monoclinic AlHfVO6 (No. 13) by ML-r²SCAN+rVV10 => theoretical density 6.6 g/cm^3
RaGa2Ge3W2O12 (Pm) by ML-DFT-r2SCAN => theoretical density 6.6 g/cm^3
orthorhombic chromous orthosilicate (No. 74) by ML-DFT-HSE06 => theoretical density 4.4 g/cm^3
La5Sn3F (I4/mcm) by ML-DFT-r2SCAN => theoretical density 6.4 g/cm^3
trigonal BaMgPt2O6 (No. 162) by ML-HSEsol => theoretical density 7.4 g/cm^3
Zn3ScPTe3 (R3m) by ML-DFT-r2SCAN => theoretical density 5.0 g/cm^3
triclinic Sc3SnV8O24 (No. 1) by ML-DFT-HSE06 => theoretical density 3.9 g/cm^3
tetragonal Ga7B7Sb2O24 (No. 113) by ML-r²SCAN+rVV10 => theoretical density 4.8 g/cm^3
orthorhombic La14Sc7MnGe7W47 (No. 71) by ML-DFT-r2SCAN => theoretical density 13 g/cm^3
tetragonal NdZnPO (No. 129) by ML-DFT-r2SCAN => theoretical density 6.1 g/cm^3
tetragonal TeZnSi2P4 (No. 82) by ML-r²SCAN+rVV10 => theoretical density 3.6 g/cm^3
cubic Cs2RbGdH6 (No. 225) by ML-DFT-r2SCAN => theoretical density 3.6 g/cm^3
tetragonal Pt4MoAu3 (No. 123) by ML-DFT-r2SCAN => theoretical density 19 g/cm^3
Ba2Sr2MnFeSb2O12 (C2/m) by ML-DFT-r2SCAN => theoretical density 6.3 g/cm^3
tetragonal In2TeSe4 (No. 87) by ML-vdW-DF-cx => theoretical density 5.8 g/cm^3
rhombohedral La3Ni2Ga7 (No. 166) by ML-DFT-r2SCAN => theoretical density 7.4 g/cm^3